All results below come from a machine-learned surrogate that estimates what the named method would give; none is a calculation or measurement. Some random noise has been added.

For the gold–calcium complex (Au_Ge–Ca_Si) in zinc blende Si0.5Ge0.5 (No. 216, an ordered alloy), the binding energy (positive if they attract) (between neutral defects) expected from ML-predicted HSE06 is 1.47 eV.
Applied to Ga on Si's site next to Zn on Si's site in zinc-blende SiGe (F-43m, an ordered alloy), ML-predicted HSE06 gives the binding energy (positive if they attract) (between neutral defects) as 0.23 eV.
Note on B on Ge's site next to Mo on Ge's site in diamond-cubic Ge (Fd-3m): binding energy of the complex (positive if bound) for neutral pair from neutral constituents with ML-predicted HSE06 is 0.4 eV.
Modelling a nearest-neighbor Zn_{Si}–Ba_{Si} pair in diamond cubic silicon with ML-predicted HSE06, one finds that the association energy (isolated defects minus complex) for neutral defects is about 1.8 eV.
According to ML-predicted HSE06, the pairing energy (positive = bound) for neutral defects for Cu on Si's site next to interstitial Mn in diamond cubic Si (Fd-3m) equals about 2.3 eV.
Applied to a Ge monovacancy paired with a Ba-for-Ge substitution (VGe–BaGe) in zinc-blende GeSi (chemically ordered alloy), ML-predicted HSE06 gives the binding energy (positive if they attract) (between neutral defects) as about 3.0 eV.
Turning to the Mn<sub>Ge</sub>–Zn<sub>i</sub> center in zincblende Si<sub>0.5</sub>Ge<sub>0.5</sub> (an ordered alloy), the ML-predicted HSE06 binding energy (positive if they attract) (between neutral defects) amounts to 2.3 eV.
The ML-predicted HSE06 data give the complex binding energy for neutral pair from neutral constituents (> 0 is attractive) for the N-Bi pair (N_Si–Bi_Si) in zinc-blende SiGe (compositionally ordered alloy) as 0.9 eV.
The short answer is that the ML-predicted HSE06 total vacancy-dopant binding energy for a complex of one vacancy and one Bi and three Sb on adjoining lattice sites in silicon-I (remark: all defects neutral) is 6.96 eV.
The ML-predicted HSE06 functional places the binding energy (positive if they attract) (between neutral defects) for Co on Ge's site next to Cu on Ge's site in diamond-cubic Ge (Fd-3m) at about 0.2 eV.
Property: total binding energy (neutral cluster relative to all its separate neutral parts, positive if bound); system: the Sn3SV complex in Si-I; ML-predicted HSE06 value: about 5.2 eV.
For the complex binding energy (energy cost of separating the pair) for neutral pair from neutral constituents for the Vac_{Ge}–Zr_{Si} pair in zinc-blende SiGe (an ordered alloy), the ML-predicted HSE06 value is about 2.73 eV.
Applied to an extra Ti atom between lattice sites held at the vacancy-centred PV cluster in diamond cubic Si (Fd-3m), ML-predicted HSE06 gives the interstitial trapping energy (energy before capture minus energy after, neutral charge states throughout) as 3.5 eV.
Going by ML-predicted HSE06, the binding energy (positive if they attract) (between neutral defects) for the Mn–Be complex (Mn_Ge–Be_Si) in zincblende SiGe (F-43m, alloy in an ordered configuration) should be about 0.2 eV.
